Estimates for ideal, clean interfaces

Calculations on R-3m B6P(10-11) on Fm-3m Cs2GeF6(110) with ML-predicted r2SCAN+rVV10 yield a separation work of 0.97 J m⁻².
With ML-predicted r2SCAN+rVV10, we obtain for a film of cubic gold(110) on hafnium oxide (110) (Pca2$_1$) (remark: this method failed a lab check: work of separation) a separation work of 1.17 J m⁻².
Calculations on a film of trigonal palladium ditelluride (0001) on rhombohedral bismuth(0001) with ML-predicted r2SCAN+rVV10 yield a separation work of 0.46 J m⁻².
Calculations on Fm-3m YB12(111) on I-42d AgAlSe2(101) with ML-predicted r2SCAN+rVV10 (remark: this method failed a lab check: work of separation) yield a separation work of 1.27 J m⁻².
Calculations on a film of cubic Co$_2$FeAl(100) on rhombohedral Zr$_3$O(10$\bar{1}$1) with ML-predicted r2SCAN+rVV10 yield a separation work of 4.17 J m⁻².
With ML-predicted r2SCAN+rVV10, we obtain for a film of rhombohedral nickel subsulfide (10$\bar{1}$1) on hexagonal copper aluminum oxide (10$\bar{1}$0) (remark: this method failed a lab check: work of separation) a separation work of 0.56 J m⁻².
Calculations on a film of cubic LaCd(110) on cubic lithium sulfide (110) with ML-predicted r2SCAN+rVV10 (remark: this method failed a lab check: work of separation) yield a separation work of 1.07 J m⁻².
With ML-predicted r2SCAN+rVV10, we obtain for Pm-3m YB6(110) on Fd-3m Bi2Ru2O7(110) a separation work of 2.65 J m⁻².
Calculations on a film of tetragonal niobium phosphide (101) on tetragonal iron platinum (001) with ML-predicted r2SCAN+rVV10 yield a separation work of 4.23 J m⁻².
With ML-predicted r2SCAN+rVV10, we obtain for a film of orthorhombic nickel germanide (001) on cubic vanadium nitride (100) a separation work of 1.42 J m⁻².
Calculations on a film of cubic LaCd(110) on orthorhombic scandium digermanide (021) with ML-predicted r2SCAN+rVV10 yield a separation work of 2.37 J m⁻².
With ML-predicted r2SCAN+rVV10, we obtain for a film of cubic LuIr$_2$(100) on tetragonal TaRu(110) a separation work of 4.93 J m⁻².
Calculations on Fd-3m Bi2Ru2O7(100) on Fm-3m Ag(100) with ML-predicted r2SCAN+rVV10 yield a separation work of 1.17 J m⁻².
Calculations on a film of hexagonal titanium monoselenide (10$\bar{1}$0) on tetragonal chromium dioxide (101) with ML-predicted r2SCAN+rVV10 yield a separation work of 1.36 J m⁻².
With ML-predicted r2SCAN+rVV10, we obtain for a film of cubic tantalum carbide (100) on orthorhombic zinc chloride (100) (remark: this method failed a lab check: work of separation) a separation work of 0.85 J m⁻².
With ML-predicted r2SCAN+rVV10, we obtain for R-3m NaHF2(11-20) on F-43m ZnS(110) a separation work of 0.59 J m⁻².